| Compound | Symmetry | System | Functional | Isochoric heat capacity [MJ/(m³ K)] |
|---|---|---|---|---|
| CaSiTeO6 | P312 | at 300 K | ML-DFT (r2SCAN) | 2.4 |